Surrogate-model predictions

| Compound | Functional | Remark | Work of separation W_sep [J m⁻²] |
|---|---|---|---|
| hexagonal Be (10-10) on orthorhombic ScAlN2 (100) [wurtzite (11-20)] | ML-r²SCAN+rVV10 | this method failed a lab check: work of separation | 2.03 |
| hexagonal PtSb (10-11) on cubic ScAuSn (100) | ML-r²SCAN+rVV10 | this method failed a lab check: work of separation | 2.46 |
| hexagonal Ti (0001) on cubic Co2MnSn (100) | ML-r²SCAN+rVV10 | - | 5.33 |
| P63mc PbI2(0001) on R-3m Sr3P2O8(0001) | ML-r²SCAN+rVV10 | - | 0.22 |
| tetragonal SnO2 (110) on tetragonal LaOF (001) | ML-r²SCAN+rVV10 | - | 1.86 |
| orthorhombic ZrPtGe (001) on cubic Si (111) | ML-r²SCAN+rVV10 | this method failed a lab check: work of separation | 3.27 |
| hexagonal HfB2 (10-11) on cubic AgI (100) | ML-r²SCAN+rVV10 | this method failed a lab check: work of separation | 1.12 |
| Pm-3m RbGeI3(100) on Pm-3m KMgH3(110) | ML-r²SCAN+rVV10 | - | 0.56 |